The following values are all machine-learning estimates of the named functional's results, rather than calculations or measurements. Some random noise has been added.

With exchange and correlation described by surrogate HSE06, the pairwise binding energy for substitutional Ru on the Y site adjacent to substitutional Cd on the Y site in Y2O3 (Ia-3) (remark: all defects neutral) is 0.3 eV.
This section concerns the nearest-neighbour pair of an adsorbed Li atom and an adsorbed H atom in monolayer WS2, whose complex binding energy (sum of the two neutral formation energies minus that of the neutral pair) in surrogate HSE06 is 1.4 eV.
If you need the defect-defect binding energy for SiGe, ordered as zinc blende (the real alloy is random) containing a single Mn atom replacing Si and the N_i defect as nearest neighbours (remark: all defects neutral), surrogate HSE06 gives 1.94 eV.
Surrogate r2SCAN predicts the interface segregation energy for an interface between NbSi2 (CrSi2 type) and SiGe(110) containing an extra F atom between lattice sites (remark: an idealized interface) to be about -0.8 eV.
For a dopant-vacancy complex of composition PMgV in silicon, the full dissociation energy (cost of separating the cluster into a vacancy and individual dopants, all neutral) expected from surrogate HSE06 is about 4.5 eV.
When the WGe2/Ge(111) heterointerface hosting the Sc_i defect (remark: an idealized interface) is treated with surrogate r2SCAN, the bulk-to-interface segregation energy is about -1.97 eV.
Using surrogate r2SCAN+rVV10, we find that the relaxed film-substrate work of separation for an interface holding S at a coverage of 1 ML between Sb(0001) and Hf-ended aluminium diboride-type HfB2(0001) (remark: this method has passed no lab check, and failed one on pairs that react) is 0.5 J/m².
The neutral-pair binding energy that surrogate HSE06 assigns to Pt occupying one Sc site directly beside one In atom in place of a host Sc atom in bixbyite Sc2O3 is about 0.4 eV.
Surrogate HSE06 total cluster binding energy for a vacancy whose nearest neighbours include one Te and two Be in germanium (remark: all defects neutral): 3.8 eV.
[surrogate r2SCAN] The minimum segregation energy (interface minus semiconductor interior, at the most favourable site) for the C_i defect where amorphous Zr0.7La0.3O1.85 meets Si(001) (remark: an idealized interface; a learned potential made the glass) is -0.88 eV.
If you need the pair binding energy for Si2N2O with an interstitial Ti atom sitting right next to As on the O sublattice (remark: all defects neutral), surrogate HSE06 gives about 4.6 eV.
If surrogate HSE06 is used for rutile SnO2 containing N on the O sublattice and one Mo atom in an interstitial position as nearest neighbours, the resulting binding energy (drop in energy from two distant neutral defects to one neutral pair) is 3.2 eV.
Surrogate HSE06 predicts the pair binding energy for a pair of adjacent defects in bulk hexagonal BN comprising the Ta interstitial and a single Na atom replacing B (remark: all defects neutral) to be 7.40 eV.
The entry for a pair of adjacent defects in silicon comprising a single Ga atom replacing Si and Co at a site normally held by Si records the surrogate HSE06 pair binding energy (energy of the isolated neutral defects minus that of the neutral pair) as 0.4 eV.
Method: surrogate HSE06; property: pairwise binding energy; structure: the nearest-neighbour configuration of Ru on the Ge sublattice and Sr substituting for Ge in SiGe, ordered as zinc blende (the real alloy is random) (remark: all defects neutral); value: 1.1 eV.
Method: surrogate r2SCAN; property: segregation energy (energy change on moving the dopant from inside the semiconductor to its most stable interface site); structure: BaSi on Si(001) with substitutional B on the Si site at the interface (remark: an idealized interface); value: -0.73 eV.
